Machine-learning estimates, not calculations

surrogate r2SCAN+rVV10 predicts that a film of cubic Ti3InN(111) on orthorhombic Nb2C(100) has a work of separation of 3.7 J/m².

surrogate r2SCAN+rVV10 gives Ce(001) on Sc-terminated aluminium diboride-structured ScB2(0001) (remark: this method has passed no lab check, and failed one on pairs that react) a work of separation of 2.1 J/m².

surrogate r2SCAN+rVV10 predicts that a film of tetragonal MoSi2(110) on cubic ZnSe(111)B (remark: this method failed a lab check: work of separation) has a work of separation of 1.2 J/m².

surrogate r2SCAN+rVV10 predicts that P-6m2 WC(10-11) on I4/mmm Pt2Si(112) has a work of separation of 3.6 J/m².

surrogate r2SCAN+rVV10 gives a film of trigonal TiTe2(0001) on cubic RbCaF3(100) (remark: this method failed a lab check: work of separation) a work of separation of 0.2 J/m².

surrogate r2SCAN+rVV10 gives Pt(111) on Re-terminated rhenium diboride-structured ReB2(0001) (remark: this method has passed no lab check, and failed one on pairs that react) a work of separation of 5.7 J/m².

surrogate r2SCAN+rVV10 gives F-43m ScPtSb(110) on F-43m InAs(100) a work of separation of 1.3 J/m².

surrogate r2SCAN+rVV10 predicts that a film of hexagonal GaS(0001) on monoclinic ZnV2O6(001) has a work of separation of 0.2 J/m².